Machine-learning estimates, not calculations

formula	space group	case	functional	kinetic barrier to long-range diffusion [eV]
HfO2	P21/c	phosphorus migration by the vacancy mechanism, monoclinic, on O's site, paired with a vacancy of O, charge +1	ML-HSE06	2.67